Machine-learning estimates, not calculations

| Formula | Functional | Remark | Result |
|---|---|---|---|
| Cmcm YGe(001) on top of Fm-3m magnesium oxide (100) | surrogate r²SCAN+rVV10 | this method failed a lab check: work of separation | work of separation per unit area 0.6 J/m2 |
| Pnma Pd3B(010) on top of Pm-3m ruthenium aluminide (111) | surrogate r²SCAN+rVV10 | - | work of separation per unit area 3.9 J/m2 |
| Pnma chrome carbide (101) on top of I-42d zinc tin phosphide (101) | surrogate r²SCAN+rVV10 | this method failed a lab check: work of separation | work of separation per unit area 2.5 J/m2 |
| I41/amd yttrium disilicide (103) on top of P21/c zinc diarsenide (010) | surrogate r²SCAN+rVV10 | this method failed a lab check: work of separation | work of separation per unit area 0.7 J/m2 |
| Fm-3m silver(110) on top of R-3m NaScO2(10-14) | surrogate r²SCAN+rVV10 | this method failed a lab check: work of separation | work of separation per unit area 0.6 J/m2 |
| palladium(001) on top of nickel germanide (011) | surrogate r²SCAN+rVV10 | this method has passed no lab check, and failed one on pairs that react | interface separation energy 3.5 J/m2 |
| nickel(001) on top of WC-terminated ditungsten carbide (110) | surrogate r²SCAN+rVV10 | this method has passed no lab check, and failed one on pairs that react | interface separation energy 4.4 J/m2 |
| P4/nmm BaHfN2(001) on top of Fm-3m lithium fluoride (100) | surrogate r²SCAN+rVV10 | - | work of separation per unit area 0.5 J/m2 |
| P63/m Ti3Se4(10-10) on top of Pm-3m FeNi3(100) | surrogate r²SCAN+rVV10 | - | work of separation per unit area 2.1 J/m2 |
| Pm-3n tungsten(111) on top of Pm-3n Nb3Au(100) | surrogate r²SCAN+rVV10 | - | work of separation per unit area 5.6 J/m2 |
| CuPd(110) on Ta2Si(101) (CuAl2 structure) | surrogate r²SCAN+rVV10 | this method has passed no lab check, and failed one on pairs that react | interface separation energy 4.3 J/m2 |
| I4/m Ti5Se4(100) on P63/mmc NiAs(10-10) | surrogate r²SCAN+rVV10 | - | work of separation per unit area 1.3 J/m2 |
| Pnma GeSe(100) on R-3m RbLuS2(10-14) | surrogate r²SCAN+rVV10 | - | work of separation per unit area 0.5 J/m2 |
| R-3 Mo3Te4(01-12) on top of R-3m PdCoO2(0001) | surrogate r²SCAN+rVV10 | - | work of separation per unit area 1.9 J/m2 |
| Pm-3n V3Ge(110) on top of Cmcm CaAg(001) | surrogate r²SCAN+rVV10 | - | work of separation per unit area 2.3 J/m2 |
| P4/mbm V3B2(100) on top of Fm-3m calcium fluoride (110) | surrogate r²SCAN+rVV10 | this method failed a lab check: work of separation | work of separation per unit area 1.6 J/m2 |
| R-3m bismuth(01-12) on top of P42/mnm manganese(II) fluoride (100) | surrogate r²SCAN+rVV10 | this method failed a lab check: work of separation | work of separation per unit area 0.3 J/m2 |
| F-43m ScPtSb(110) on top of P42/mnm zinc fluoride (100) | surrogate r²SCAN+rVV10 | - | work of separation per unit area 1.4 J/m2 |
| P42/mnm iridium oxide (100) on top of P6/mmm scandium diboride (10-11) | surrogate r²SCAN+rVV10 | - | work of separation per unit area 4.6 J/m2 |
| Pm-3m MgAg(100) on I4/mmm ZrAl3(001) | surrogate r²SCAN+rVV10 | - | work of separation per unit area 2.1 J/m2 |
| Pm-3m TiTc(110) on top of P63/mmc nickel arsenide (10-10) | surrogate r²SCAN+rVV10 | - | work of separation per unit area 3.3 J/m2 |
| P63/mmc Mo2GaC(0001) on top of P63/mmc beryllium(0001) | surrogate r²SCAN+rVV10 | - | work of separation per unit area 4.9 J/m2 |
| P63/mmc niobium gallium carbide (0001) on top of R-3m PtCoO2(01-12) | surrogate r²SCAN+rVV10 | - | work of separation per unit area 4.2 J/m2 |
| Pnnm copper diselenide (010) on top of Pna21 zinc silicon nitride (010) | surrogate r²SCAN+rVV10 | this method failed a lab check: work of separation | work of separation per unit area 0.9 J/m2 |
| P42/mnm dititanium nitride (110) on top of P-3m1 ThCu2P2(0001) | surrogate r²SCAN+rVV10 | this method failed a lab check: work of separation | work of separation per unit area 3.2 J/m2 |
| I4/mcm pentatungsten trisilicide (100) on top of Cmcm chromium monoboride (111) | surrogate r²SCAN+rVV10 | - | work of separation per unit area 3 J/m2 |
| P63/mmc strontium(0001) on top of P41212 silica(101) | surrogate r²SCAN+rVV10 | this method failed a lab check: work of separation | work of separation per unit area 2.9 J/m2 |
| Fd-3m calcium pyroniobate (110) on top of C2/m SrBi2O4(100) | surrogate r²SCAN+rVV10 | - | work of separation per unit area 0.5 J/m2 |
| CuPd(110) on top of potassium tantalate (110) | surrogate r²SCAN+rVV10 | this method failed a lab check: a work of adhesion's change between two substrates | interface separation energy 0.9 J/m2 |
| I4/mcm diiron boride (211) on top of I41/amd yttrium disilicide (103) | surrogate r²SCAN+rVV10 | - | work of separation per unit area 2.9 J/m2 |
| P63/mcm Ta5N6(0001) on top of I4/mmm SrGa4(112) | surrogate r²SCAN+rVV10 | - | work of separation per unit area 2.1 J/m2 |
| P63/mmc InGaO3(11-20) on top of Fm-3m nickel oxide (100) | surrogate r²SCAN+rVV10 | - | work of separation per unit area 1.3 J/m2 |